Q: What does ML-r²SCAN with HSE06 band edges give for a Ti3Cu4 contact to In2AsP (001) (remark: this method failed a lab check)?
A: The electron barrier is -0.11 eV.

Q: What does ML-r2SCAN meta-GGA give for Y4Fe3Si16 (P4/mmm)?
A: The formation energy is -0.36 eV/atom.

Task: estimate the ML-r2SCAN meta-GGA result for a neutral Mg vacancy in MgNiIn4 (P4/mmm) (Mg-rich).
Answer: formation energy 0.67 eV

Task: estimate the ML-HSE06 with spin–orbit coupling result for InAsP (P fraction 0.3125)/zinc selenide (substrate: AlP0.6875Sb0.3125(001)) (remark: this method failed a lab check).
Answer: hole barrier from the first layer into the second 1.02 eV